Estimates, from a fitted model

Each compound, then its ML-estimated energy gap [electron volts]
ErGa3B4S12: 2.94
LiZn1.8Ba0.2GaO4 (Pmn21): 3.93
Cd3LiN3Zn: 0.94
thallium indium tin selenide Tl0.8In0.85Sn0.15Se2 (I4/mcm): 1.71
yttrium lanthanum phosphide Y0.9La0.1P: 0.86
CuGa0.41Al0.59O2: 2.93
Sn3P3Rh: 0.70
Cs2SnI5.5Cl0.5: 1.28